Neural-network predictions for real and hypothetical materials:

ML-r2SCAN gives La2MgSnN (P4/mmm, no. 123) a N(E_F) of 0.436 per eV per atom.